Neural-network predictions for materials that may not exist (not first-principles results)

ML-r2SCAN+rVV10 run on PtTe2S6 (C2/m, No. 12), (110) facet finished: ionization energy = 5.7 eV
ML-r2SCAN run on RuGa on Si(001), with segregated Er finished: specific interfacial energy = -0.4 J/m²
ML-r2SCAN+U run on Ba8MgCo3Mo4O24 (P-1, No. 2) finished: G = 64 GPa
an ML model of the study of adsorption in HSE06+D4 (starting from r2SCAN's structures) run on K2NaGaP2 (Ibam, No. 72), (021) facet finished: ΔE_ads(CO) at the HSE06-D4 level = -0.5 eV
ML-r2SCAN+rVV10 run on amorphous zirconium bismuth oxide (Bi/(Zr+Bi) = 0.07) (remark: a learned potential made the glass) finished: elastic modulus (E) = 134 GPa
ML-r2SCAN run on crystalline RhVC2 on amorphous ZrO2 (remark: a learned potential made the glass; this method failed a lab check) finished: effective work function = 4.3 eV
ML-r2SCAN run on KZnBe3F9 (P-6c2) finished: estimated bandgap energy = 7.0 eV
an ML model of a dielectric-dependent hybrid+SOC run on LaAl0.75Lu0.25O3/CaSnO3 on Ba0.5Pb0.5TiO3(001) (remark: this method failed a lab check) finished: conduction-band edge of CaSnO3 above that of LaAl0.75Lu0.25O3 = -2.1 eV
ML-r2SCAN+rVV10 run on ZnInAsSe3 (Pmn2_1, No. 31), temperature: 300 K finished: lattice thermal conductivity without isotope scattering = 1.6 W/m-K
ML-r2SCAN run on Ca8UCu4Si3 (R-3) finished: ω_p = 1.4 eV
ML-r2SCAN run on VMnAs2 (P-3m1, No. 164) finished: ω_p = 3.1 eV
ML-PBE0 run on BN (F-43m, No. 216), Cu(i) center (remark: further charges may be stable) finished: (0/−1) defect level above the top of the valence band = 5.3 eV
ML-r2SCAN+rVV10 with HSE06 band edges run on BaMgBiF (P4/nmm, No. 129), C(Bi) center (remark: further charges may be stable) finished: (0/−1) defect level above the top of the valence band = 0.7 eV
ML-r2SCAN run on Ni15RhIn4 (P4/mmm) finished: ω_p = 3.5 eV
ML-LDA run on Ta3N4 (P4/mmm, No. 123) finished: G = 202 GPa
ML-r2SCAN run on a-Ge–Sb–Se (22 at.% Ge, 34 at.% Sb and 44 at.% Se) (remark: a learned potential made the glass) finished: static relative permittivity = 25